ML estimates for materials that may not exist

ML-r2SCAN+rVV10 with HSE06 band edges gives monolayer BiOI contacted by TiTe$_2$ (remark: this method failed a lab check) an electron injection barrier of 0.18 eV.

ML-r2SCAN predicts that TiCoFeRh [Pmmm] has a plasma frequency ω$_p$ of 4.44 eV.

ML-r2SCAN predicts that tetragonal Nd$_6$GdPt$_6$O$_{21}$ [P4/nmm] has a ΔE$_f$ of -2.26 eV/atom.

ML-r2SCAN gives TaW2B2N [Amm2] a room-temperature resistivity of 23.3 μΩ-cm.

ML-r2SCAN gives non-crystalline Se$_{69}$Ge$_{17}$As$_{14}$ (remark: a learned potential made the glass) an ε$_s$ of 8.6.

ML-r2SCAN, quasi-harmonic to first order gives cubic Na$_2$O [Fm-3m] a r2SCAN-calculated average linear thermal expansivity at T = 300 K of 25.0 ×10⁻⁶ K⁻¹.

ML-r2SCAN+rVV10 gives Sr6Bi3P [P21/c] (at 300 K) a lattice thermal conductivity κ$_{pure}$ of isotopically pure material of 0.54 W/(m K).

ML-r2SCAN+rVV10 with HSE06 band edges predicts that NaInS$_2$ (10-11) (R-3m) covered by MgBr$_2$ (0001) (P-3m1) has an E$_v$(MgBr$_2$) - E$_v$(NaInS$_2$) of -2.10 eV.

ML-HSE06+SOC gives a Ga$_{0.75}$Al$_{0.25}$Sb/InSb heterostructure, strained to InP (001) (remark: this method failed a lab check) an E$_c$(InSb) - E$_c$(Al$_{0.25}$Ga$_{0.75}$Sb) of -0.54 eV.

ML-r2SCAN predicts that the SbSr/amorphous ZrO$_2$ interface, interfacial oxygen 7 nm⁻² (remark: a learned potential made the glass; this method failed a lab check) has an effective work function of 4.19 eV.

ML-r2SCAN predicts that Sc2Ir3Lu9 [C2] has an estimated bandgap of 0.00 eV.

ML-r2SCAN+rVV10 predicts that hexagonal ZrNiSb [P6$_3$/mmc] has a ΔE$_f$ of -0.67 eV/atom.

ML-r2SCAN+rVV10 gives amorphous La63Si37 oxide (remark: a learned potential made the glass) a formation energy of -3.53 eV/atom.

ML-r2SCAN+rVV10 gives orthorhombic C$_{12}$H$_{12}$NaO$_{12}$Sm [C222$_1$] a hole mass of 3.3 m₀.

ML-r2SCAN gives Mg2Sc5Zn5In2Au4 [P4mm] a bulk modulus of 88 GPa.

ML-r2SCAN gives tetragonal Mn$_2$RuCo (112) [I-4m2] a surface energy γ of 2.08 J/m^2.

ML-HSE06 gives amorphous Ge40As14Te28Se18 (remark: a learned potential made the glass) an estimated band gap (tail states excluded) of 1.43 eV.

ML-HSE06+SOC predicts that an In$_{0.3125}$Al$_{0.25}$Ga$_{0.4375}$As/CdS heterostructure, strained to GaAs (001) (remark: this method failed a lab check) has an E$_v$(In$_{0.3125}$Al$_{0.25}$Ga$_{0.4375}$As) - E$_v$(CdS) of 1.35 eV.

ML-r2SCAN gives orthorhombic CaPd$_5$Ga$_7$ [Imm2] a plasma frequency ω$_p$ of 3.75 eV.

ML-r2SCAN gives rhombohedral Tl$_2$SrGe$_2$O$_8$ [R-3m] a bulk modulus of 100 GPa.

ML-r2SCAN predicts that the TaAl/amorphous Al$_2$O$_3$ interface (remark: a learned potential made the glass; this method failed a lab check) has an effective work function of 3.80 eV.

ML-r2SCAN on a learned potential's paths predicts that Co migration by the vacancy mechanism in Sr2FeCo7Au10 [P-6m2] (path: the easiest) has a diffusion barrier of 1.16 eV.

ML-r2SCAN+rVV10 gives triclinic K$_4$CeY$_3$S$_8$ [P1] (remark: without LO-TO splitting) a highest Γ-point phonon frequency of 286 cm-1.

ML-DD-RSH-CAM gives a Ga-on-Cd substitution (GaCd) in tetragonal MgCdSe$_2$ [P-4m2] (remark: further charges may be stable) a (0/1+) donor level above the valence band of 3.13 eV.